These calculated values have been blurred a little, so none is exact

{"compound": "m-hafnium dioxide", "system": "complex of magnesium on the hafnium site and magnesium on the hafnium site (MgHf–MgHf)", "method": "approximate HSE06", "remark": "the host may rearrange around Mg_Hf–Mg_Hf(+1); a lower state of Mg_Hf–Mg_Hf(+1) may be missing; the host may rearrange around Mg_Hf(+1)", "E_bind for (Mg_Hf–Mg_Hf)^{+} from Mg_Hf^{0} + Mg_Hf^{+} (positive means attraction) [eV]": 1.16}
{"compound": "θ-aluminium oxide", "space_group": "C2/m, #12", "system": "complex of magnesium on the aluminum site and silicon on the aluminum site (MgAl–SiAl)", "method": "approximate HSE06", "transition level ε(+/0) measured from the VBM [eV]": -0.05}